Formula & Symmetry & Theory & Phonon contribution to the Helmholtz free energy (T = 50 K) [meV per atom] \\
\hline
BaSnF4 & Amm2 & ML-DFT-r2SCAN & 34.4 \\
Ba3CdSe4 & P4/mmm & ML-r²SCAN+rVV10 & 16.3 \\
ZnPtReO$_{6}$ & P312 & ML-DFT-r2SCAN & 68.2 \\
BeP$_{2}$O$_{6}$ & I$\bar{4}$2d & ML-DFT-r2SCAN & 110.1 \\
Rb$_{2}$CdSiS$_{4}$ & Fddd & ML-r²SCAN+rVV10 & 34.8 \\
Ag6CaF8 & R-3 & ML-DFT-r2SCAN & 29.2 \\
Ca$_{2}$AuAs & Amm2 & ML-DFT-r2SCAN & 22.5 \\
ordered CdGe$_{0.5}$Si$_{0.5}$P$_{2}$ & I$\bar{4}$ & ML-DFT-r2SCAN & 44.8 \\
MnFSe$_{4}$ & C2/m & ML-r²SCAN+rVV10 & 29.9 \\
Pb$_{2}$GaSbO$_{6}$ & P2$_{1}$/c & ML-DFT-r2SCAN & 53.9 \\
Al4GeSb2Se & I-42m & ML-r²SCAN+rVV10 & 38.0 \\
Ra$_{2}$GaSnAs & P2$_{1}$/m & ML-r²SCAN+rVV10 & 15.6 \\
MgTm$_{7}$ & Imma & ML-DFT-r2SCAN & 16.3 \\
LaSn$_{2}$AsRhS$_{8}$ & R3 & ML-r²SCAN+rVV10 & 34.3 \\
Ti$_{10}$Cr$_{5}$Ge$_{9}$ & P4mm & ML-DFT-r2SCAN & 38.5 \\
Al$_{4}$CoO$_{7}$ & Cmcm & ML-r²SCAN+U & 87.0 \\
MnNi15As4 & P4/mmm & ML-DFT-r2SCAN & 35.4 \\
Mg3MoO6 & R-3 & ML-DFT-r2SCAN & 71.4 \\
Ba(NH2)2 & P21/c & ML-DFT-r2SCAN & 184.7 \\
LiRaBS$_{3}$ & P2$_{1}$/c & ML-r²SCAN+rVV10 & 50.5 \\
ScNiIn & Pnma & ML-DFT-r2SCAN & 27.5 \\
Mg$_{2}$BeCdSe$_{4}$ & Pmn2$_{1}$ & ML-r²SCAN+rVV10 & 37.3 \\
CdSb$_{2}$O$_{6}$ & P4$_{2}$/mnm & ML-DFT-r2SCAN & 69.6 \\
TaNb$_{2}$Cu$_{3}$TeO$_{13}$ & P1 & ML-DFT-r2SCAN & 66.4 \\
GaBO3 & R-3c & ML-r²SCAN+U & 104.5 \\
Li$_{2}$BaMg(PO$_{4}$)$_{2}$ & P2$_{1}$/c & ML-DFT-r2SCAN & 86.2 \\
ordered LuTe$_{1.5}$S$_{4.5}$ & P$\bar{1}$ & ML-DFT-r2SCAN & 33.2 \\
Na$_{6}$Pb$_{2}$O$_{7}$ & P$\bar{1}$ & ML-DFT-r2SCAN & 48.0 \\
ScTiZn$_{2}$PtO$_{7}$ & P$\bar{1}$ & ML-DFT-r2SCAN & 65.0 \\
Zn4Cd8Si3Ge3 & R-3m & ML-DFT-r2SCAN & 22.6 \\
Sm$_{3}$(BO$_{3}$)Se$_{3}$ & P$\bar{1}$ & ML-DFT-r2SCAN & 56.7 \\
TiNRhW & F$\bar{4}$3m & ML-DFT-r2SCAN & 50.3 \\